Calculated results with some random noise added

With approximate DFT-HSE06, we obtain for a pair made of a W-for-Hf substitution and a N-for-O substitution in ordered Hf₀.₅Zr₀.₅O₂ (Pc) (ordered alloy) (remark: a level of N_O–W_Hf may be missing) an association energy (N_O⁻¹ + W_Hf⁰ -> (N_O–W_Hf)⁻¹, energy cost of separating the pair) of 0.16 eV. With approximate DFT-HSE06, we obtain for a pair made of a H interstitial defect and a Ta-for-Hf substitution in monoclinic hafnium(IV) oxide an association energy (Ta_Hf⁰ + Hᵢ⁻¹ -> (Ta_Hf–Hᵢ)⁻¹, energy cost of separating the pair) of 0.39 eV. Calculations on S hopping between interstitial positions in 4H-carborundum (+2 charge state, unpaired electrons: 2) with approximate DFT-HSE06 (remark: The search reached its limit of time before it had tried every likely hop, so a lower path is likelier than usual; In r2SCAN, with 0 unpaired electrons, a form that isn't compact lies up to 1.0 eV below the one that the barrier counts from; In r2SCAN, in the spin of this record, a form with the displaced host atom further from the guest, or the host further rearranged, lies up to 0.4 eV below the lowest compact form; If the spin changes on the way, to 0 unpaired electrons, the barrier in r2SCAN could be as low as 2.37 eV; If the spin changes on the way, to 0 unpaired electrons, the barrier in HSE06 could be as low as 2.30 eV) yield a migration energy for two-dimensional diffusion in the (0 0 1) plane of 2.89 eV. Calculations on Au on Si's site next to In on Si's site in diamond cubic Si (Fd-3m) with approximate DFT-HSE06 yield an association energy (neutral defects, energy cost of separating the pair) of 1.6 eV. Calculations on diffusion of the S_O-V_O complex in corundum aluminum(III) oxide (neutral) with approximate DFT-HSE06 (remark: At the highest saddle the closed shell isn't the lowest electronic state) yield a migration energy for two-dimensional diffusion in the (0 0 1) plane of 5.28 eV. Calculations on a pair made of a Zr-for-Al substitution and a Ca-for-Al substitution in 2H-aluminium nitride with approximate DFT-HSE06 yield an association energy (Ca_Al⁺¹ + Zr_Al⁺¹ -> (Ca_Al–Zr_Al)⁺², energy cost of separating the pair) of -0.03 eV. Calculations on a pair made of a Ge-for-Ga substitution and a F-for-O substitution in monoclinic gallium sesquioxide with approximate DFT-HSE06 yield an association energy (F_O⁺¹ + Ge_Ga⁺¹ + 2 e⁻ -> (F_O–Ge_Ga)⁰, energy cost of separating the pair) of -0.08 eV.